## Hf26Si7Ir17 (P4/nmm), (100) surface
ML-r2SCAN results
work function φ: 4.11 eV

## Pt(111) bonded to BaO(001)
ML-r²SCAN+rVV10 with HSE06 band edges results
electron barrier height: 2.10 eV

## YCu3Se3 (R-3)
ML-HSE06 results
predicted E_gap: 1.92 eV

## V3Cr3GeSn (Pm)
ML-PBEsol results
elastic shear modulus: 90 GPa